| compound | symmetry | system | functional | result |
|---|---|---|---|---|
| Rb$_{3}$NbPo$_{2}$S$_{2}$ | Fmm2 | - | ML-r2SCAN meta-GGA | r2SCAN gap without SOC 1.6 eV |
| CsCa2BeSb6F33 | R3 | at 300 K | ML-r2SCAN meta-GGA | upper cut-off frequency enclosing 90% of the integrated spectral thermal conductivity κ(ω) 168 1/cm |
| Ba5Bi2O8 | I4/mmm | - | ML-r2SCAN meta-GGA | estimated change in band gap per unit volumetric strain 2.0 eV |
| SrAl$_{4}$Ba$_{4}$ | I4/m | - | ML-r2SCAN meta-GGA | dip reflectance 43 % |